TlMn2InTe4 (Ima2) by ML-r2SCAN+rVV10 -> bulk elastic modulus 24.3 GPa